A fitted model's guesses (not calculations)

an ML model of a dielectric-dependent hybrid + spin-orbit coupling run on junction between β-AlGaO3 and β-Al0.25In0.25Ga1.5O3, strained to β-Al0.5Ga1.5O3 (−201) (remark: this method failed a lab check) finished: conduction band step from the first layer to the second layer = -0.8 eV